Task: estimate the ML-G0W0 with spin-orbit coupling result for GeTe4O4F20 in I-4.
Answer: predicted bandgap energy 8.49 eV

Task: estimate the ML-DFT-HSE06 result for interstitial F in Ca4MgF10 in I4/m (remark: further charges may be stable).
Answer: acceptor ionization energy (0/-1) 1.92 eV